A fitted model's guesses for materials that may not exist.

With ML-r2SCAN, we obtain for MgTa₂N₄ (110) (Fd-3m) an ionization potential of 4.65 eV.
With ML-r2SCAN, we obtain for amorphous strontium lanthanum zirconium oxynitride (Sr₀.₈₆La₀.₀₉Zr₀.₀₅O₀.₁₆₅N₀.₆₂) (remark: a learned potential made the glass) a static dielectric constant of 16.4.
With ML-r2SCAN, we obtain for CsAlP2Se6S (C2) an electronic permittivity by r2SCAN of 5.04.
With ML-GW (G0W0 from r2SCAN), we obtain for BiCdTe₂Br (Cm) a predicted band gap of 1.56 eV.
Calculations on CsS(101) on top of cubic GeTe(100) with ML-r2SCAN+rVV10 (remark: this method failed a lab check) yield a work of separation of 0.28 J/m².
With ML-r2SCAN, we obtain for crystalline Hf3BaN4 on amorphous Al2O3 (remark: a learned potential made the glass; this method failed a lab check) an effective work function of 3.88 eV.
Calculations on LaZn on AlN(000-1) with ML-r2SCAN with HSE06 band edges (remark: this method failed a lab check) yield an electron barrier of 2.73 eV.
Calculations on HoNbO₄ (0001) (P6/mmm) with ML-RPBE yield an adsorption energy of N by RPBE of 3.00 eV.
With ML-r2SCAN, we obtain for CaZr₂Bi₂B₄OsPt (P-1) (remark: without LO-TO splitting) a highest zone-center phonon of 843 cm-1.
With ML-r2SCAN with HSE06 band edges, we obtain for AlN(000-1) covered by SnP₃ (remark: this method failed a lab check) an electron barrier of 2.02 eV.
With ML-r2SCAN, we obtain for the Rh_Zr–Zr_Rh double antisite in Mg₅ZrGaRh₃ (P-3) (charge: 0) an energy to exchange two nearby atoms of 1.95 eV.
With ML-r2SCAN+rVV10, we obtain for Nb₅PS₄ (P-6m2) a bulk modulus of 179 GPa.
With ML-r2SCAN, we obtain for the As_Mo–Mo_As double antisite in Mo₂CAs (P6₃/mmc) (charge: 0) an energy to exchange two nearby atoms of 5.94 eV.
With ML-r2SCAN, we obtain for Ce₃Fe₁₂Co₂Ge₆B₄ (Pmmm) a predicted band gap of 0.00 eV.
With ML-r2SCAN+rVV10 with HSE06 band edges, we obtain for antisite Ba on the Ge sublattice (Ba_Ge) in BaGe₇Te₈ (R3m) (growth conditions most conducive to defect formation) (remark: further charges may be stable) a formation energy with Fermi level in mid gap of 0.89 eV.
With ML-HSE06 + SOC, we obtain for the Zn₀.₃₇₅Cd₀.₆₂₅Se/Zn₀.₆₂₅Cd₀.₃₇₅Se heterojunction, (001) orientation, at the in-plane lattice constant of GaSb (remark: this method failed a lab check) a hole barrier from the first layer into the second of -0.09 eV.
With ML-r2SCAN+rVV10, we obtain for Y₂Te₅ (C2/m) a hole mass of 0.38 m_e.
Calculations on InGaP₂(001) covered by Pt₂Te₃ with ML-r2SCAN yield an interface energy of 0.58 J/m².
Calculations on La₅Pt₂O₁₂ (C2/m) with ML-r2SCAN (remark: without LO-TO splitting) yield a highest zone-center phonon of 623 cm-1.
Calculations on Se on Te's site in BaTe2 (I4/mcm) with ML-r2SCAN+rVV10 with HSE06 band edges (remark: further charges may be stable) yield a transition level above valence band (0/-1) of 1.05 eV.
Calculations on C₁₆H₂₄N₆O₈ (P-1) with ML-DD-r2SCANH with spin-orbit coupling yield a predicted band gap of 5.91 eV.
Calculations on Sr₂MgZn (Amm2) with ML-r2SCAN yield a plasma frequency of 3.80 eV.
With ML-r2SCAN, we obtain for ZnIn₂TiP₄ (P2₁/c) a mean lattice thermal conductivity with one isotope of each element at 300 K by the Boltzmann equation in r2SCAN of 10.1 W/(m K).
Calculations on the InTe(100)/trigonal Si₃N₄(10-10) interface with ML-r2SCAN+rVV10 with HSE06 band edges (remark: this method failed a lab check) yield an electron barrier of 4.16 eV.